Estimates for ideal, clean interfaces

We ran ML-estimated r2SCAN+rVV10 on P4/mmm FeNi(101) on F-43m InAs(111)A (remark: this method failed a lab check: work of separation) and found that its separation work is 2 J m-2.
When a FeNi$_3$(100)/NiSb$_2$(110) stack is calculated with ML-estimated r2SCAN+rVV10, the separation work is 3.2 J m-2.
We ran ML-estimated r2SCAN+rVV10 on a HoRh(111)/ScAl$_3$(111) stack and found that its separation work is 3.3 J m-2.
When Fm-3m CdO(100) on R-3 BaSnF6(01-12) is calculated with ML-estimated r2SCAN+rVV10, the separation work is 0.5 J m-2.